Throughout this document, values are a machine-learned model's estimates of what the named functional would produce, not calculations or measurements. Some random noise has been added.

Based on estimated HSE, the binding energy (positive if they attract) (between neutral defects) for the (Pt_{i}–Sc_{i}) defect complex in zircon-type hafnium(IV) silicate is estimated at 2.1 eV.
According to estimated HSE, the binding energy of the complex (positive = bound) for neutral pair from neutral constituents for the (In_Ti + V_Ti) complex in rutile TiO2 equals -0.9 eV.
Property: pair binding energy (neutral pair from neutral constituents, positive if bound); system: the complex formed by an oxygen vacancy defect and gold in an interstitial position (Vac_O–Au_i) in theta-Al2O3; estimated HSE value: 6.85 eV.
[estimated HSE] The binding energy (isolated defects minus complex) for neutral defects for the C<sub>i</sub>-H<sub>O</sub> complex in anatase TiO<sub>2</sub> is 0.58 eV.
Applied to Br on C's site next to interstitial Fe in 3C-SiC (F-43m), estimated HSE gives the pairing energy (positive = bound) for neutral pair from neutral constituents as about 1.4 eV.
Density functional theory with estimated HSE puts the binding energy (positive if they attract) (between neutral defects) for the Cl–vacancy complex (Cl_Sb–V_Sb) in zinc blende GaSb at about 2.0 eV.
Estimated HSE predicts the complex binding energy (isolated defects minus complex) for neutral pair from neutral constituents for a vacancy of O next to interstitial W in β-Ga2O3 (C2/m) to be 2.7 eV.
Density functional theory with estimated HSE puts the binding energy (positive if they attract) (between neutral defects) for Ag at an interstitial site paired with W at an interstitial site (Ag_i–W_i) in cubic ZnTe at 0.28 eV.
